Estimates, from a fitted model

# ML-estimated enthalpy of formation from the elements [eV/at.]
rubidium praseodymium fluoride (RbPrF₄) (No. 174) -3.97
Ba2Si0.9Ge0.1 (Pnma) -0.41
Zr6MnGa2Pd7 -0.72
scandium hydride (Sc₅H₃) -0.53
HoW 0.12
GdCaAsO -2.50
Sc₃Te₃As -1.42
Bi₁₇As₅Sn₅O₄₃ -1.42